# Neural-network predictions (not simulated directly)

rhombohedral Fe3Ta3In2N2 in R-3m was studied in ML-r²SCAN, where its volume magnetization μ_0M equals 0.03 T.
Mg3Co in Immm was studied in ML-r²SCAN, where its volume magnetization μ_0M equals 0.01 T.
Within ML-r²SCAN, CeRh in Cmcm is found to have a volume magnetization μ_0M of 0.14 T.
monoclinic MnCoGe2 in P21/m was studied in ML-r²SCAN, where its volume magnetization μ_0M equals 0.15 T.